Machine-learning estimates, not calculations

ML-predicted r2SCAN+rVV10 gives the MoO2(−101)–CuPd(110) interface (remark: this method has passed no lab check, and failed one on pairs that react) an interfacial work of separation of 1.2 J/m^2.
ML-predicted r2SCAN+rVV10 predicts that the CaO(001)–Hf(0001) interface (remark: this method failed a lab check: a work of adhesion's change between two substrates) has an interfacial work of separation of 1.03 J/m^2.